Estimates for ideal, clean interfaces

Formula & Functional & Remark & Ideal work of separation [J m⁻²] \\
\hline
I41md NbP(001) on Pm-3m Po(100) & estimated r2SCAN+rVV10 & - & 2.77 \\
Mo(110)–HfSi(210) interface & estimated r2SCAN+rVV10 & this method has passed no lab check, and failed one on pairs that react & 4.09 \\
film of tetragonal YSi2(001) on cubic SrTl(100) & estimated r2SCAN+rVV10 & - & 1.9 \\
Fm-3m InTe(100) on F-43m GaAs(100) & estimated r2SCAN+rVV10 & this method failed a lab check: work of separation & 0.83 \\
film of cubic Ba3SnO(110) on orthorhombic CaSnO3(001) & estimated r2SCAN+rVV10 & this method failed a lab check: work of separation & 0.97 \\
film of orthorhombic Ni2Si(101) on hexagonal C(0001) & estimated r2SCAN+rVV10 & - & 0.52 \\
film of cubic BN(111)A on cubic C(111) & estimated r2SCAN+rVV10 & - & 5.65 \\
film of orthorhombic MoGe2(001) on monoclinic Nb2Se(100) & estimated r2SCAN+rVV10 & - & 2.52 \\
film of hexagonal LaGa2(10-12) on tetragonal SrGa4(112) & estimated r2SCAN+rVV10 & - & 1.7 \\
film of tetragonal MoO2(100) on cubic Fe(110) & estimated r2SCAN+rVV10 & - & 2.6 \\
film of tetragonal Zr3Te(110) on hexagonal YSi2(10-10) & estimated r2SCAN+rVV10 & - & 3.28 \\
film of orthorhombic IrGe(011) on tetragonal BaWO4(101) & estimated r2SCAN+rVV10 & this method failed a lab check: work of separation & 0.63 \\
Ni(111)–Ti2N(111) interface & estimated r2SCAN+rVV10 & this method has passed no lab check, and failed one on pairs that react & 3.71 \\
film of hexagonal MoP(10-11) on tetragonal NaMgAs(101) & estimated r2SCAN+rVV10 & this method failed a lab check: work of separation & 1.42 \\
Fm-3m TiC(100) on Cmc21 Cs2Se3(010) & estimated r2SCAN+rVV10 & this method failed a lab check: work of separation & 0.35 \\
P-421m AgYTe2(001) on Fm-3m RbCl(100) & estimated r2SCAN+rVV10 & - & 0.31 \\
film of MAX-phase Ti2GaN(0001) on triclinic CaGe2O5(10-1) & estimated r2SCAN+rVV10 & this method failed a lab check: work of separation & 4.21 \\
film of tetragonal Ba2Nb5O9(001) on cubic ErSb(100) & estimated r2SCAN+rVV10 & - & 1.66 \\
film of tetragonal TaRu(101) on tetragonal MoO2(101) & estimated r2SCAN+rVV10 & - & 3.2 \\
film of orthorhombic TcP3(100) on cubic antiperovskite K3OI(110) & estimated r2SCAN+rVV10 & - & 0.46 \\
P-3m1 SrMg2N2(0001) on P63/mmc GaSe(0001) & estimated r2SCAN+rVV10 & - & 0.53 \\
P41212 Ti5Si4(001) on Pm-3m YPd3(100) & estimated r2SCAN+rVV10 & - & 4.14 \\
film of B2 TmTl(111) on cubic PrN(100) & estimated r2SCAN+rVV10 & this method failed a lab check: work of separation & 1.38 \\
film of cubic FeNi3(111) on hexagonal Li3P(0001) & estimated r2SCAN+rVV10 & this method failed a lab check: work of separation & 1.52 \\